Surrogate-model predictions

compound; symmetry; system; theory; remark; transition level above valence band (0/-1) [eV]
diamond cubic Si; Fd-3m; C on Si's site next to interstitial Si; surrogate hybrid DFT (HSE06); shallow levels aren't counted; 1.02